Surrogate-model predictions (not first-principles results)

hexagonal Sc₂NbSb₃O₁₂ [P6₃/m, #176]
functional: ML-r²SCAN
highest longitudinal-optic mode frequency at the Brillouin zone centre: 812 cm-1

monoclinic CsRbTl₂Ni₂F₆ [Pm, #6]
functional: ML-r²SCAN
highest longitudinal-optic mode frequency at the Brillouin zone centre: 481 cm-1

Ag3SbSe2S2 [C2]
functional: ML-r2SCAN+rVV10
highest longitudinal-optic mode frequency at the Brillouin zone centre: 359 cm-1

orthorhombic Ti₃Mn₃CrF₂₂ [Cmcm, #63]
functional: ML-r2SCAN+U
highest longitudinal-optic mode frequency at the Brillouin zone centre: 730 cm-1

orthorhombic CoScZrO₅ [Pbam, #55]
functional: ML-r2SCAN+U
highest longitudinal-optic mode frequency at the Brillouin zone centre: 758 cm-1

monoclinic Sr₂TiOF₆ [Cc, #9]
functional: ML-r²SCAN
highest longitudinal-optic mode frequency at the Brillouin zone centre: 943 cm-1

monoclinic BaSrMgPdO₄ [Cm, #8]
functional: ML-r²SCAN
highest longitudinal-optic mode frequency at the Brillouin zone centre: 685 cm-1

orthorhombic PH₄Ga(CO₃)(OH)₂ [Pnma, #62]
functional: ML-r2SCAN+rVV10
highest longitudinal-optic mode frequency at the Brillouin zone centre: 3374 cm-1

orthorhombic Sr₄Fe₂O₇ [Cmce, #64]
functional: ML-r2SCAN+U
highest longitudinal-optic mode frequency at the Brillouin zone centre: 726 cm-1

rhombohedral K₇Ta(SO₄)₆ [R3̄, #148]
functional: ML-r²SCAN
highest longitudinal-optic mode frequency at the Brillouin zone centre: 1283 cm-1

SrGdO2F [Pnma]
functional: ML-r²SCAN
highest longitudinal-optic mode frequency at the Brillouin zone centre: 601 cm-1

tetragonal Mg₅SeO₄ [I4/mmm, #139]
functional: ML-r²SCAN
highest longitudinal-optic mode frequency at the Brillouin zone centre: 661 cm-1